# Approximate values from a learned model for possibly hypothetical materials

formula; functional; remark; work of separation [J/m²]
cerium(111) deposited on α-silicon nitride-structured silicon nitride (10−10); ML-r²SCAN+rVV10; this method failed a lab check; 3.25